Surrogate-model predictions

We ran ML-r2SCAN+rVV10 on I-42d ZnSnP2(110) on P-3m1 CaMg2Bi2(0001) and found that its work of separation is 0.99 J/m².
We ran ML-r2SCAN+rVV10 on Fm-3m Cu(110) on I41/a SrMoO4(112) (remark: this method failed a lab check: work of separation) and found that its work of separation is 0.86 J/m².
When NiAl(110)/X1 oxyorthosilicate-structured La2SiO5(100) is calculated with ML-r2SCAN+rVV10 (remark: this method failed a lab check: a work of adhesion's change between two substrates), the work of separation is 0.96 J/m².
When cubic SrZrO3(100) on tetragonal InGaAs2(001) [zincblende (100)] is calculated with ML-r2SCAN+rVV10, the work of separation is 1.37 J/m².